However they are worded, all statements below give machine-learned estimates of the named method's results, not calculations or measurements. Some random noise has been added.

The short answer is that the ML-r2SCAN interfacial segregation energy (energy at the preferred interface site, taking the semiconductor interior as zero) for the Te_Ge substitutional defect at the junction of Cr3Ge (A15) and Ge(111) (remark: an idealized interface) is about -2.28 eV.
In the ML-r2SCAN description of a layer of Fe(110) on a substrate of rock salt-type HfC(001) with F at an areal density of 2.7 nm^-2 sandwiched between them (remark: not checked against measurements), the interfacial work of separation is 2.5 J/m2.
If ML-r2SCAN+rVV10 is used for Cu(111) on rutile-type IrO2(101) with 12.2 atoms/nm² of H trapped beneath the film (remark: this method has passed no lab check, and failed one on pairs that react), the resulting work of separation after relaxation is 1.5 J/m2.
In this work, the relaxed separation energy per unit area for fluorite-type CaF2(111) coated with Cr(110), with 0.44 ML of S at the boundary (remark: this method failed a lab check: a work of adhesion's change between two substrates) at the ML-r2SCAN+rVV10 level is about 0.33 J/m2.
[ML-r2SCAN] The relaxed separation energy per unit area for Pd(001) in contact with rutile-type RuO2(101) across an interface containing Cl impurities at 1.2e15 cm⁻² (remark: not checked against measurements) is 0.71 J/m2.
The ML-r2SCAN value of the dopant segregation energy for interstitial B at the plane of contact between a-In0.9P0.1O1.6 and Si(001) (remark: an idealized interface; a learned potential made the glass) is -4.4 eV.
We report the ML-HSE06 pair binding energy (positive = bound) for neutral pair from neutral constituents for Crᵢ-C_O in monoclinic zirconium oxide (No. 14) as 5.16 eV.
We consider C at a site normally held by Si at the interface between Ni4B3 and Si(001) (remark: an idealized interface), for which the ML-r2SCAN interface segregation energy (lowest-energy interface site minus semiconductor bulk site) is -0.6 eV.
In the ML-HSE06 description of Hf at an interstitial site trapped by a monovacancy with four Se substituted in its first shell in diamond-cubic Ge (Fd-3m) (remark: all defects neutral), the interstitial trapping energy is 2.3 eV.
The ML-r2SCAN+rVV10 value of the relaxed work of separation (cost per unit area of detaching the film, with the impurity on the more favourable face) for the Ti(0001)-on-bismite-type Bi2O3(-101) interface carrying 1.07 ML of P (remark: this method failed a lab check: a work of adhesion's change between two substrates) is 0.83 J/m2.
What does ML-r2SCAN give for the film-substrate work of separation (including relaxation, with the impurity remaining on the surface where it is more stable) of K(110) in contact with calcium hexaboride-type YB6(111) across an interface containing 5.5e14 S atoms per square centimetre (remark: not checked against measurements)? 0.47 J/m2.
For the segregation energy (dopant energy at the best interface site minus that inside the semiconductor) for an extra Sc atom between lattice sites at the Tl/Ge(111) interface (remark: an idealized interface), the ML-r2SCAN value is -1.8 eV.
